Estimated by a model fitted to DFT

Within ML-predicted HSE06, Ta on Hf's site next to interstitial Cu in monoclinic HfO2 (P21/c) (remark: shallow levels aren't counted) is found to have a donor level (+/0) below Ec of 1.01 eV. The Sr_Zr–Mnᵢ pair in monoclinic ZrO₂ (No. 14) was studied in ML-HSE06 (remark: shallow levels aren't counted), where its donor level (+/0) below Ec equals 2.81 eV.